These calculated values have been blurred a little, so none is exact.

[approximate HSE06] The complex binding energy ((La_Hf–H_i)′′ formed from La_Hf′ + H_i′, positive if bound) for hydrogen in an interstitial position adjacent to substitutional lanthanum on the hafnium site in HfSiO4 (I41/amd) is 0.18 eV.
With exchange and correlation described by approximate r2SCAN+rVV10 with HSE06 band edges, the hole injection barrier for monolayer arsenene on Ag(110) (remark: this method failed a lab check: a barrier's change between two contacts, against spectra) is about 1.41 eV.
Estimated valence band offset ΔEv (positive if lower in the top layer) for phosphorene/BiI3 bilayer (remark: this method failed a lab check: barrier for holes) (approximate r2SCAN+rVV10 with HSE06 band edges): about -0.9 eV.
Approximate HSE06 metastable donor level (0/+1) above Ev for Cl on Te's site next to Cl on Te's site in ZnTe (F-43m) (remark: the host may rearrange around Cl_Te–Cl_Te(0)): about 0.89 eV.
When the Si0.75Ge0.25/Si(110) interface (remark: the alloy is an ordered stand-in) is treated with approximate r2SCAN, the conduction band offset ΔEc (positive if lower in Si) is about -0.04 eV.
Here the energy with respect to the main interfacial site when replacing Si in the silicon interior for magnesium occupying Ge or Si lattice sites at the interface of germanium on (110)-oriented silicon (incorporated dose: 1.59x10^14 at/cm2) is given by approximate r2SCAN as about 1.02 eV.
The approximate HSE06 prediction for the transition level (+5/+7) below Ec of substitutional tantalum on the hafnium site adjacent to substitutional carbon on the oxygen site in monoclinic HfO2 (remark: C_O–Ta_Hf(+7) may not be converged; the host may rearrange around C_O–Ta_Hf(+5); C_O–Ta_Hf(+5) may not be converged) is about 3.93 eV.
The approximate r2SCAN+rVV10 with HSE06 band edges prediction for the valence band offset ΔEv (positive if lower in the substrate) of P3121 BaZnO2(10-10) on F-43m BAs(111)B is about -3.44 eV.
Based on approximate HSE06+SOC, the valence band offset ΔEv (positive if lower in the second layer) for the Al0.4375Ga0.5625As/GaAs0.625P0.375 heterojunction on a (110) GaAs substrate is estimated at about -0.39 eV.
If you need the complex binding energy ((C_O–Ge_In)••••• formed from C_O•••• + Ge_In•, positive if bound) for substitutional germanium on the indium site adjacent to substitutional carbon on the oxygen site in bixbyite In2O3 (remark: the host may rearrange around C_O–Ge_In(+5); C_O–Ge_In(+5) may not be converged; the host may rearrange around C_O(+4)), approximate HSE06 gives -0.65 eV.
